Estimates, from a fitted model

# ML-estimated volume per atom [Å³]; ML-estimated Debye temperature [K]
RuSmO4, 12.34 452
AlBa3Sb3, 38.1 182
FeNa4P2H3O10, 10.98 455
Ta3Ag5O3F14, 14.27 145
Cu5Rb2H8Cl8O6, 15.59 242
rhombohedral PbCdF6 (R-3, rhombohedral), 15.56 196
ScRbBN2HO9, 12.52 366
MgH1.06F0.94, 9.99 672
V2NbTa3Ca2O14, 11.70 459
Zn0.15Co0.85Cu2B2O6, 10.02 456
SrLiInGe2O7, 13.21 402
cubic Re2NiSrO7 (Fd-3m, cubic), 11.76 413
CeYSi, 26.9 264
Ni3Te2SeO11, 11.54 441
TmNa3O3, 14.22 436
tetragonal MgP2 (P4_32_12, tetragonal), 22.4 406
CeCuSO6, 13.34 351
MgH6Si6O4Br, 15.80 341
BiBa3Se4F, 30.0 192
NdAgSi, 21.3 308
NaSN, 18.16 288
Mn2.95Ni0.05NO0.396, 11.11 463
CrMg8As12S2N25, 14.02 511
Tc2AlTeH6Br3, 18.45 168
Cu3Mn4PdO12, 9.95 468
Cs6Si6P12O55, 14.46 441
tetragonal Zr9Mn2B8Ru18 (P4/mbm, tetragonal), 13.52 430
SnCs2CaS5O18, 15.66 295
AuH5Li5NIO2, 13.21 250
Cd4Gd8Fe5O21, 13.23 357
HfS, 17.12 342
MnNdCsP2Se8, 28.2 172